In place of calculations or measurements, all entries below give a machine-learned model's estimate of what the named method would yield. Some random noise has been added.

For the impurity-modified work of separation of a layer of Ru(0001) on a substrate of PbO(001) with 3.2 nitrogen atoms per square nanometre sandwiched between them (remark: this method failed a lab check: a work of adhesion's change between two substrates), ML-r2SCAN+rVV10 yields 0.7 J/m^2.
ML-r2SCAN | nitrogen substituting for Ge at the Ge(001) face beneath a layer of YSi (remark: an idealized interface) | solute segregation energy (energy with the dopant at its preferred interface site less that with it in the semiconductor) | -3.8 eV
For reference, the ML-HSE06 complex binding energy (neutral pair from neutral constituents, isolated defects minus complex) for a complex of Bi replacing O and a N-site vacancy in sinoite (Si₂N₂O) is about 2.4 eV.
Density functional theory with ML-HSE06 puts the binding energy for neutral defects (energy cost of separating the pair) for interstitial Mn next to interstitial Zr in alpha-quartz GeO2 (P3121) at about 0.2 eV.
The short answer is that the ML-r2SCAN best-site segregation energy (interface minus semiconductor interior) for aluminum on a host lattice site at the interface of Si(111) with an overlayer of Nb₃Ge (remark: an idealized interface) is -1.4 eV.
The binding energy of the added interstitial obtained with ML-HSE06 for interstitial chromium held at a cluster of one In substituted next to a vacancy in Si-I (remark: all defects neutral) is about 1.86 eV.
